Predictions of a model fitted to DFT for materials that may not exist (not calculations)

* amorphous SiO2/HfO2 with an oxide layer of 50% Ga and 50% Sr: ML-DFT (r2SCAN) (remark: a learned potential made the glass; this method failed a lab check; the HfO2 is largely crystalline) gate threshold voltage shift -0.62 V
* Ta3V3SnRh2Se4O14 (space group R3, no. 146): ML-hybrid DFT (HSE06) predicted E_gap 1.6 eV
* NiCuCd2Zn2 (space group P4mm, no. 99): ML-hybrid DFT (HSE06) predicted E_gap 0.0 eV
* Fe3Si on InAlAs2(110): ML-DFT (r2SCAN) interfacial energy γ 2.1 J m⁻²
* TlHoMoF6 (space group C2/c): ML-hybrid DFT (HSE06) (remark: 4f levels left out) predicted E_gap 3.5 eV
* Sr2Lu4NbIrO13 (space group P21/m, no. 11), neutral Sr vacancy (V_Sr), at the Sr-rich extreme: ML-DFT (r2SCAN) formation enthalpy 7.3 eV
* a-Te46Si7Se47: ML-hybrid DFT (HSE06) (remark: a learned potential made the glass) predicted bandgap energy with band tails omitted 1.6 eV
* NASICON-type MgTi4(PO4)6: ML-DFT (r2SCAN) electron effective mass m* 27 m0